Formula	Symmetry	Case	Method	Remark	Result
SrIr2As2	P3221	-	ML-r2SCAN meta-GGA	without LO-TO splitting	highest phonon wavenumber at q = 0 (without LO–TO splitting) 312 cm-1
Ga3YLa3Li4H3O16	P1	-	ML-r2SCAN meta-GGA	-	bulk modulus B 92 GPa
LaMgSbO	P4/nmm	(001) surface, from the bulk band edges	ML-HSE06 hybrid DFT	-	valence band maximum below the vacuum level 4.5 eV
KTaO3/LaGa0.25Sc0.75O3 interface, strained to SrTiO3 (001)	-	-	an ML model of a dielectric-dependent hybrid+SOC	this method failed a lab check	VBO (first layer − the second layer) -0.3 eV